Task: estimate the ML-r2SCAN+rVV10 result for the (10-11) surface plane of Hf3N2 in No. 166.
Answer: electron work function 3.63 eV

Task: estimate the ML-DFT-r2SCAN result for Sn3ZnHf2Sr3 in No. 25.
Answer: plasma frequency ω_p 1.94 eV